Crystal & Space group & Functional & vib. free energy (50 K) [meV per atom] \\
\hline
PbYCuFeO5 & C2 & ML-r2SCAN+U & 54.0 \\
Zr4NbMo12SbO48 & P3 & ML-r2SCAN+rVV10 & 70.2 \\
CaCdIr2O6 & Pnma & ML-r²SCAN & 61.3 \\
Ca2HgAlF9 & P-1 & ML-r2SCAN+rVV10 & 52.7 \\
Rb3ZnBr5 & I4/mcm & ML-r2SCAN+rVV10 & 13.7 \\
ordered ZnTe0.2S0.8 & R3m & ML-r2SCAN+rVV10 & 35.1 \\
KBe4SbO7 & P63mc & ML-r²SCAN & 95.7 \\
Na4Mg2GeTeSe4 & R-3m & ML-r²SCAN & 25.4 \\
Ra2ZnGe2OS6 & P-421m & ML-r²SCAN & 38.5 \\
Hf3Ti2Si5 & P63mc & ML-r²SCAN & 45.8 \\
Sr2CrReO6 & R-3 & ML-r2SCAN+U & 60.2 \\
CoSbGeO4 & Imma & ML-r2SCAN+U & 61.6 \\
C8H16N4O5 & P21 & ML-r²SCAN & 208.4 \\
SrPtGeO6 & P312 & ML-r²SCAN & 67.3 \\
Ni3Cu & P4/mmm & ML-r²SCAN & 37.9 \\
InGeS3 & P-31m & ML-r2SCAN+rVV10 & 39.0 \\